Learned estimates of DFT results for materials that may not exist

Formula  Symmetry  Method  Lowest plasmon frequency [eV]
BaZn5Ag7  Imm2  ML-DFT (r2SCAN)  8
MgAgHg intermetallic  I4mm  ML-DFT (r2SCAN)  8
Ca4LaZn3Ir intermetallic  Immm  ML-DFT (r2SCAN)  11
Sr4ScBi3Ir8O24  P-43m  ML-DFT (r2SCAN)  7
CaZnNi2Pt2 intermetallic  F-43m  ML-DFT (r2SCAN)  11
Cs2Y2Th2VAs8Ru11  I-4m2  ML-DFT (r2SCAN)  15
Ba4AgSi3O12  Im-3m  ML-DFT (r2SCAN)  2
UZnGa5 intermetallic  P4/mmm  ML-DFT (r2SCAN)  14